{"formula": "Mg2TaGa2FeAu2", "sg": "R-3m", "xc": "ML-r²SCAN", "imaginary part of the dielectric constant at a wavelength of 633 nm": 21.9}
{"formula": "Zr3Ge", "sg": "Cmcm", "xc": "ML-r²SCAN", "imaginary part of the dielectric constant at a wavelength of 633 nm": 21.3}
{"formula": "AuMo2Cr3", "sg": "Cmmm", "xc": "ML-r²SCAN", "imaginary part of the dielectric constant at a wavelength of 633 nm": 32.2}
{"formula": "Ta6GaSn", "sg": "Amm2", "xc": "ML-r²SCAN", "imaginary part of the dielectric constant at a wavelength of 633 nm": 24.9}
{"formula": "HfZrNb9Ge2C2", "sg": "I4/mmm", "xc": "ML-r²SCAN", "imaginary part of the dielectric constant at a wavelength of 633 nm": 23.1}
{"formula": "Ba2MgPt4Si3", "sg": "P-4m2", "xc": "ML-r²SCAN", "imaginary part of the dielectric constant at a wavelength of 633 nm": 12.1}
{"formula": "AlCr2TiN4", "sg": "P4/mmm", "xc": "ML-r²SCAN", "imaginary part of the dielectric constant at a wavelength of 633 nm": 6.0}
{"formula": "Ba2Rh6GaGe", "sg": "C2/m", "xc": "ML-r²SCAN", "imaginary part of the dielectric constant at a wavelength of 633 nm": 22.4}
{"formula": "LaPd2As2", "sg": "P4/nmm", "xc": "ML-r²SCAN", "imaginary part of the dielectric constant at a wavelength of 633 nm": 13.0}
{"formula": "ordered CuTe0.875Se0.125", "sg": "Pc", "xc": "ML-r2SCAN+rVV10", "imaginary part of the dielectric constant at a wavelength of 633 nm": 3.9}
{"formula": "BaAg2Cl6", "sg": "Immm", "xc": "ML-r2SCAN+rVV10", "imaginary part of the dielectric constant at a wavelength of 633 nm": 1.7}
{"formula": "Sc3InPt3Au9", "sg": "Pmc21", "xc": "ML-r²SCAN", "imaginary part of the dielectric constant at a wavelength of 633 nm": 19.0}
{"formula": "LiP6", "sg": "Pm-3m", "xc": "ML-r²SCAN", "imaginary part of the dielectric constant at a wavelength of 633 nm": 3.4}
{"formula": "Eu6AsPd5Rh", "sg": "Fddd", "xc": "ML-r²SCAN", "imaginary part of the dielectric constant at a wavelength of 633 nm": 14.8}
{"formula": "Zn3Ta4Ga4", "sg": "Immm", "xc": "ML-r²SCAN", "imaginary part of the dielectric constant at a wavelength of 633 nm": 22.2}
{"formula": "Y4IrPd3", "sg": "P4/mmm", "xc": "ML-r²SCAN", "imaginary part of the dielectric constant at a wavelength of 633 nm": 9.6}
{"formula": "Ga5C4", "sg": "P21", "xc": "ML-r²SCAN", "imaginary part of the dielectric constant at a wavelength of 633 nm": 6.1}
{"formula": "GdB6", "sg": "Pm-3m", "xc": "ML-r²SCAN", "imaginary part of the dielectric constant at a wavelength of 633 nm": 2.6}
{"formula": "La5Pt3Au2", "sg": "Fmmm", "xc": "ML-r²SCAN", "imaginary part of the dielectric constant at a wavelength of 633 nm": 11.5}
{"formula": "Co2Pt3Rh3", "sg": "Pmmm", "xc": "ML-r²SCAN", "imaginary part of the dielectric constant at a wavelength of 633 nm": 32.1}
{"formula": "Y2Ni4AuAs3", "sg": "P-4m2", "xc": "ML-r²SCAN", "imaginary part of the dielectric constant at a wavelength of 633 nm": 14.8}
{"formula": "Sr7ScCu7Si7Rh5", "sg": "P-4m2", "xc": "ML-r²SCAN", "imaginary part of the dielectric constant at a wavelength of 633 nm": 13.0}
{"formula": "Sc4In7Ge6", "sg": "Im-3m", "xc": "ML-r²SCAN", "imaginary part of the dielectric constant at a wavelength of 633 nm": 29.0}
{"formula": "YFeSi2", "sg": "Cmcm", "xc": "ML-r²SCAN", "imaginary part of the dielectric constant at a wavelength of 633 nm": 17.0}
{"formula": "Sn2GeIr3O6", "sg": "Pnn2", "xc": "ML-r²SCAN", "imaginary part of the dielectric constant at a wavelength of 633 nm": 6.0}
{"formula": "HfSc2Pd2", "sg": "Cmcm", "xc": "ML-r²SCAN", "imaginary part of the dielectric constant at a wavelength of 633 nm": 12.8}
{"formula": "Sn6Fe", "sg": "Cmcm", "xc": "ML-r²SCAN", "imaginary part of the dielectric constant at a wavelength of 633 nm": 34.5}
{"formula": "InHfRu3", "sg": "Cmcm", "xc": "ML-r²SCAN", "imaginary part of the dielectric constant at a wavelength of 633 nm": 30.3}
{"formula": "In2Fe3PtGa4", "sg": "P-4m2", "xc": "ML-r²SCAN", "imaginary part of the dielectric constant at a wavelength of 633 nm": 22.5}
{"formula": "CdPt7Se2", "sg": "I4/mmm", "xc": "ML-r²SCAN", "imaginary part of the dielectric constant at a wavelength of 633 nm": 23.9}
{"formula": "Hf7Zr4Ta2Al2CoRu", "sg": "I-4m2", "xc": "ML-r²SCAN", "imaginary part of the dielectric constant at a wavelength of 633 nm": 21.9}
{"formula": "Ca2Nb3Ga3AsIr9", "sg": "P-4m2", "xc": "ML-r²SCAN", "imaginary part of the dielectric constant at a wavelength of 633 nm": 21.7}